Estimates from a network trained on simulations for materials that may not exist (not simulated directly).

## nickel monoboride (010)/cadmium telluride (100) stack, lattice match 2
ML-r2SCAN+rVV10 results
remark: this method failed a lab check
work per unit area to separate the interface into two free surfaces: 1.1 J m⁻²

## WB2 on N-terminated diamond(001)
ML-r2SCAN with HSE06 band edges results
remark: this method failed a lab check
Φ_Bn: 3.2 eV

## Yb(H2PO2)3 [C2/m], (31-1) surface
ML-r²SCAN results
E_surf: 0.2 J m⁻²

## lanthanum scandate (100) on a scandium aluminate (100) substrate
ML-r2SCAN+rVV10 with HSE06 band edges results
valence band lineup (LaScO3 measured from ScAlO3): 0.3 eV

## gold (111) on a magnesium titanate (10−14) (ilmenite structure) substrate
ML-r2SCAN+rVV10 with HSE06 band edges results
Φ_Bn: 1.8 eV

## SrTi0.25Sn0.75O3/potassium tantalate heterojunction, strained to NdScO3 (001)
an ML model of a dielectric-dependent hybrid + spin-orbit coupling results
remark: this method failed a lab check
conduction band lineup (KTaO3 measured from SrSn0.75Ti0.25O3): -1.2 eV

## rhodium (001) on a lead tungstate (001) (scheelite structure) substrate
ML-r2SCAN+rVV10 with HSE06 band edges results
Φ_Bn: 1.9 eV

## iridium (110)–1L phosphorene interface
ML-r2SCAN+rVV10 results
ideal work of separation (unrelaxed): 5.1 J m⁻²